Machine-learning estimates, not calculations

With estimated r2SCAN+rVV10, we obtain for TiO₂(100) (P4₂/mnm) on Bi₂O₃(010) (P2₁/c) an interface separation energy of 0.55 J/m^2.